ML estimates (not calculations):

ML-r2SCAN with HSE06 band edges predicts that Fe on Bi's site in Bi2TiO5 in Pbam (remark: further charges may be stable) has a (+/0) defect level above the top of the valence band of 0.79 eV.

ML-RPBE gives a (0 0 1)-oriented surface of monoclinic Mn₅P in C2/m a nitrogen adsorption energy calculated with the RPBE functional of -1.21 eV.

ML-r2SCAN gives a (-3 1 1)-oriented surface of triclinic SrAl₂CdB₈O₁₇ in P1 a surface energy of 0.89 J/m2.

ML-r2SCAN and HSE06 gives Sr2F3 in C2/c a static dielectric constant of 8.5.

ML-r2SCAN gives an Al₃Au/ZrO₂ stack (remark: a learned potential made the glass) an unrelaxed work of separation of 2.16 J/m2.

ML-r2SCAN predicts that Ti6Mn5Co in Immm has a modulus of rigidity (G) of 59 GPa.

ML-r2SCAN+rVV10 gives orthorhombic Na₃Ag₂I₄Br in I2₁2₁2₁ (calculated at 300 K) a lattice thermal conductivity κ_l in the absence of isotopic disorder of 0.318 W/(m·K).

ML-r2SCAN predicts that a (1 0 -2)-oriented surface of monoclinic ThGeSe₃ in P2₁/m has an ionization energy of 5.50 eV.

ML-r2SCAN with HSE06 band edges predicts that a Se-on-Ba antisite defect in rhombohedral Ba₃Cr₂Se₆ in R-3c (in the growth limit that most favours this defect) (remark: further charges may be stable) has a defect formation energy E^f for a mid-gap Fermi level of 1.17 eV.

ML-r2SCAN predicts that cubic Sr₆Ge₂O in Fm-3m has an electron band mass of 0.199 mₑ.

ML-r2SCAN+rVV10 predicts that hexagonal LiW₃Se₃ in P6₃/m has a predicted bandgap energy of 0.00 eV.

ML-r2SCAN+U predicts that the Mn–Ca antisite pair in rhombohedral CaMnZr₂O₆ in R3 (charge: 0) has a ΔE for site exchange of a nearby atom pair of 0.30 eV.